Estimated by a model fitted to DFT

monoclinic HfO2, one Cu atom in an interstitial position as a nearest neighbour of the N interstitial; ML-estimated HSE06 (remark: shallow levels aren't counted); ε(+1/0) referenced to the valence band edge 2.53 eV